Surrogate-model predictions

Task: estimate the ML-r²SCAN+rVV10 result for the interface between Ca(111) and LiGaO2(010) (remark: this method failed a lab check: a work of adhesion's change between two substrates).
Answer: work of separation 2.51 J/m²

Q: What does ML-r²SCAN+rVV10 give for cubic Au(111) with a tetragonal IrO2(100) overlayer?
A: The work of separation is 1.39 J/m².